Machine-learning estimates (not calculations).

We ran ML-HSE06 hybrid DFT on a-Si-Sc-O (cation ratio Si:Sc = 95:5) (remark: a learned potential made the glass) and found that its predicted E$_g$ including tail states is 6.3 eV.
When Se1 W8 Zn2 [P4/mmm, #123] is calculated with ML-r2SCAN meta-GGA, the predicted electronic band gap is 0.0 eV.